About these data: all values are estimated by a machine-learned model of the named method and are neither calculated nor measured. Some random noise has been added.

Here the pair binding strength (energy by which the neutral pair lies below its separate neutral constituents) for F at a site normally held by Si adjacent to a substitutional Nb atom in silicon is given by ML-estimated HSE06 as 2.6 eV.
Using ML-estimated HSE06, we find that the binding energy (separated minus paired, all defects neutral) for a defect pair in SiGe, ordered as zinc blende (the real alloy is random) with Na occupying one Ge site next to the H interstitial is about 2.5 eV.
What does ML-estimated HSE06 give for the sequential binding energy (energy with which the preformed neutral cluster holds one further neutral interstitial) of a complex of one vacancy and one Se on adjoining lattice sites in Ge with the Fe interstitial attached? about 3.3 eV.
As for In at a site normally held by Ge and the Al_i defect side by side in germanium, the defect binding energy (pair and separate parts all uncharged, positive means bound) with ML-estimated HSE06 comes out at 1.1 eV.
System: interstitial Nb held at a cluster of four Se substituted next to a vacancy in Ge; functional: ML-estimated HSE06; neutral-interstitial binding energy: 1.73 eV.
Entry for a single Ti atom replacing Ge and one Mn atom in place of a host Ge atom in adjacent positions in the germanium lattice: ML-estimated HSE06 defect-pair binding energy (all species neutral, positive for attraction) = 1.68 eV.
As for silicon containing the B interstitial attached to a vacant site bordered by four Se in substitutional positions (remark: all defects neutral), the binding energy of the added interstitial with ML-estimated HSE06 comes out at 2.9 eV.
For the interstitial binding energy (relative to the existing neutral cluster and a distant neutral interstitial, positive if bound) of an interstitial Al atom trapped by a dopant-vacancy complex of composition Zn2V in Si, ML-estimated HSE06 yields about 4.3 eV.
Q: What is the ML-estimated HSE06 defect-defect binding energy for Si containing Sn at a site normally held by Si and a single Al interstitial as nearest neighbours (remark: all defects neutral)? A: 0.4 eV.
Based on ML-estimated HSE06, the interstitial trapping energy (energy before capture minus energy after, neutral charge states throughout) for Ge containing Na at an interstitial site attached to a vacancy decorated with one Bi on adjacent substitutional sites is estimated at 2.0 eV.
In ML-estimated HSE06, the neutral-state binding energy associated with a single Au interstitial and O substituting for Si on neighbouring sites in SiGe (F-43m) is about 2.46 eV.
For Zn on the Ge sublattice next to the Hf interstitial in SiGe (remark: all defects neutral), ML-estimated HSE06 gives the defect-defect binding energy as 2.11 eV.
When a complex of interstitial Cu and the Br-on-Ge substitution at nearest-neighbour separation in SiGe is treated with ML-estimated HSE06, the pair binding strength (energy by which the neutral pair lies below its separate neutral constituents) is about 1.8 eV.
ML-estimated HSE06 predicts the pairing energy (isolated neutral defects minus neutral pair, positive if bound) for a single Sc interstitial and one Pd atom in an interstitial position on neighbouring sites in SiGe, ordered as zinc blende (the real alloy is random) to be 0.7 eV.
The ML-estimated HSE06 functional places the defect-defect binding energy for a defect pair in germanium with Y occupying one Ge site next to the Ti interstitial (remark: all defects neutral) at 2.0 eV.
For SiGe, ordered as zinc blende (the real alloy is random) containing one H atom in an interstitial position and one Ag atom in place of a host Si atom as nearest neighbours, the ML-estimated HSE06 neutral-pair binding energy (positive when the pair is more stable than its separate neutral parts) is about 1.4 eV.
